Cu8SeSO6 [R3, rhombohedral] by ML-HSE06 → predicted E_gap 0.6 eV
CePd3O8 (cerium palladium oxide) [I-42m, tetragonal] by ML-HSE06 → predicted E_gap 1.9 eV
Zn2CoNiGe2 (zinc cobalt nickel germanide) [P63/mmc, hexagonal] by ML-HSE06 → predicted E_gap 0.0 eV
Sr2SmAuO6 (strontium samarium gold oxide) [C2/m, monoclinic] by ML-HSE06 (remark: 4f levels left out) → predicted E_gap 3.4 eV